compound & space group & system & functional & remark & acceptor ionization energy (-/0) [eV] \\
\hline
tellurium (Te) & #148 & N at a substitutional site (N(Te)) & ML-r2SCAN+rVV10 with HSE06 band edges & further charges may be stable & 0.01 \\
rubidium aluminate (RbAlO2) & #33 & missing Al atom (v(Al)) & ML-r2SCAN with HSE06 band edges & further charges may be stable & 2.14 \\
magnesium dimolybdate (MgMo2O7) & #4 & Cl substitutional on O (Cl(O)) & ML-HSE06 & further charges may be stable & 5.02 \\
stannite-type GaZn2CuS4 & - & N substitutional on S (N(S)) & ML-r2SCAN with HSE06 band edges & further charges may be stable & 0.72 \\
Ga2SrAs2 & #194 & missing As atom (v(As)) & ML-HSE06 & further charges may be stable & 0.09 \\
tungsten oxytetrabromide (WOBr4) & #79 & Nb substitutional on W (Nb(W)) & ML-r2SCAN+rVV10 with HSE06 band edges & further charges may be stable & 0.67 \\
Al2Ca3C3O12 & #230 & missing O atom (v(O)) & ML-DD-RSH-CAM & further charges may be stable & 8.43 \\
AgBaSeF & #129 & missing Se atom (v(Se)) & ML-DD-RSH-CAM & further charges may be stable & 3.01 \\
BeAg2SiTeSe3 & #8 & missing Te atom (v(Te)) & ML-HSE06 & further charges may be stable & 1.04 \\
KH4B5C2O8 & #28 & F substitutional on O (F(O)) & ML-HSE06 & further charges may be stable & 4.38 \\
Ge3O4 & #135 & I substitutional on O (I(O)) & ML-HSE06 & further charges may be stable & 2.47 \\
TaSrTlS4 & #11 & La substitutional on Sr (La(Sr)) & ML-HSE06 & further charges may be stable & 3.08 \\
zinc germanium arsenide (ZnGeAs2) & #122 & Se substitutional on As (Se(As)) & ML-r2SCAN with HSE06 band edges & further charges may be stable & 1.10 \\
ReTe2 & Pnnm & Re vacancy & ML-r2SCAN with HSE06 band edges & further charges may be stable & 0.38 \\
LiSbSe & #8 & missing Se atom (v(Se)) & ML-DD-RSH-CAM & further charges may be stable & 1.08 \\
Pt2Sn2Cd9Zn3Se14 & #62 & Cd self-interstitial (Cd(i)) & ML-r2SCAN with HSE06 band edges & further charges may be stable & 1.27 \\
ScSbSe3 & P21/m & Sn on Sb's site & ML-r2SCAN+rVV10 with HSE06 band edges & further charges may be stable & 0.07 \\
Ag3Ga3Zn6Be2S14 & #2 & missing Zn atom (v(Zn)) & ML-r2SCAN with HSE06 band edges & further charges may be stable & 0.65 \\
strontium tungstate (SrWO4) & #125 & N substitutional on O (N(O)) & ML-HSE06 & further charges may be stable & 2.48 \\
ZnYPO & #166 & Li substitutional on Zn (Li(Zn)) & ML-HSE06 & further charges may be stable & 0.01 \\
BaHfWO6 & Pna21 & O vacancy & ML-r2SCAN with HSE06 band edges & further charges may be stable & 4.16 \\
rubidium hexafluoroantimonate (RbSbF6) & #148 & O substitutional on F (O(F)) & ML-HSE06 & further charges may be stable & 5.03 \\
V2WO12P2 & #60 & W-on-vanadium antisite defect (W(V)) & ML-HSE06 & further charges may be stable & 3.04 \\
AuGaS2 & Cc & N on S's site & ML-r2SCAN with HSE06 band edges & further charges may be stable & 0.36 \\